Source of all values: a machine-learned model estimating the named method's output, not calculations or measurements. Some random noise has been added.

The ML-estimated r2SCAN meta-GGA prediction for the dopant segregation energy (best interface site relative to the semiconductor interior, negative if the interface is preferred) of tellurium at a site normally held by Ge at the interface between Hf2Au (relaxed from COD 1510176) and Ge(110) (remark: an idealized interface) is -2.69 eV.
We consider TiAl(101) on Ti-terminated Ti2SnC(0001) (211 MAX structure) with oxygen at 0.40 monolayer coverage where the two meet (remark: this method has passed no lab check, and failed one on pairs that react), for which the ML-estimated r2SCAN+rVV10 work of separation after relaxation is about 3.0 J m⁻².
Modelling an empty Mo lattice site in single-layer MoS2 after capturing an extra zinc atom on the monolayer with ML-estimated HSE06 hybrid DFT, one finds that the neutral binding energy (referenced to the two isolated neutral defects, positive if pairing is favoured) is 4.4 eV.
We report the ML-estimated HSE06 hybrid DFT E<sub>b</sub> (neutral defects, energy released on pairing) for H substituting for O adjacent to an interstitial Mn atom in rutile titanium dioxide as 2.1 eV.
Within the ML-estimated HSE06 hybrid DFT approximation, the association energy for neutral pair from neutral constituents (energy cost of separating the pair) for the Ag–As complex (AgIn–AsIn) in cubic In2O3 takes the value about 2.5 eV.
ML-estimated r2SCAN meta-GGA predicts the impurity-modified work of separation for Sc(0001)/VB(101) (CrB structure) with 1/4 ML of boron between film and substrate (remark: not checked against measurements) to be 4.06 J m⁻².
System: one germanium atom in place of a host Si atom at the Si(110) face beneath a layer of ScGe (CrB type) (remark: an idealized interface); functional: ML-estimated r2SCAN meta-GGA; segregation energy (final minus initial energy as the dopant leaves the semiconductor interior for the best interface site): -0.39 eV.
The entry for a Mg-for-Si substitution next to a Mn-for-Si substitution in zinc blende Si0.5Ge0.5 (No. 216, alloy with ordered site occupancy) records the ML-estimated HSE06 hybrid DFT pair binding energy for neutral defects (positive if bound) as 0.95 eV.
With exchange and correlation described by ML-estimated r2SCAN meta-GGA, the solute segregation energy (energy with the dopant at its preferred interface site less that with it in the semiconductor) for substitutional boron sitting between the CuGa2 film and the Ge(111) surface (remark: an idealized interface) is about -0.1 eV.
Based on ML-estimated HSE06 hybrid DFT, the E_bind (> 0 is attractive) for neutral pair from neutral constituents for a vacancy of Hf next to Re on Hf's site in monoclinic HfO2 (P21/c) is estimated at 2.88 eV.
Using ML-estimated r2SCAN meta-GGA, we find that the solute segregation energy (energy with the dopant at its preferred interface site less that with it in the semiconductor) for a single manganese interstitial at the Bi (arsenic type)/Si(111) interface (remark: an idealized interface) is -1.0 eV.
In the case of a vacancy of Te next to Mn on Cd's site in zinc-blende CdTe (F-43m), the binding energy (positive if bound) for neutral defects from ML-estimated HSE06 hybrid DFT is about 0.36 eV.
This section concerns bromine replacing oxygen next to antimony replacing oxygen in tetragonal SrTiO3 (I4/mcm), whose binding energy (positive if they attract) (between neutral defects) in ML-estimated HSE06 hybrid DFT is 2.41 eV.
Modelling the Be(0001)/KBr(110) (rock salt structure) junction incorporating 5.0 boron atoms per square nanometre (remark: this method failed a lab check: a work of adhesion's change between two substrates) with ML-estimated r2SCAN+rVV10, one finds that the relaxed separation energy per unit area is 0.4 J m⁻².
Density functional theory with ML-estimated HSE06 hybrid DFT puts the pair binding energy for neutral pair from neutral constituents (positive = bound) for the complex formed by Nb in an interstitial position and Ga substituting for Ge in zincblende Si0.5Ge0.5 (an ordered alloy) at about 1.4 eV.
In this work, the interfacial segregation energy for the titanium interstitial at an interface site in the Mo3Si (A15)/Si(111) stack (remark: an idealized interface) at the ML-estimated r2SCAN meta-GGA level is about -1.4 eV.
With exchange and correlation described by ML-estimated r2SCAN+rVV10, the work of separation for a film of Mo(110) on TaN-terminated Ta2N(10-11) (ε-Fe2N structure) with chlorine at a dose of 1.3e15 cm^-2 at the interface (remark: this method has passed no lab check, and failed one on pairs that react) is 2.23 J m⁻².
This section concerns selenium occupying one Si site in the interfacial region of ZrCr2 (relaxed from COD 1524738)/Si(001) (remark: an idealized interface), whose interfacial segregation energy in ML-estimated r2SCAN meta-GGA is -2.0 eV.
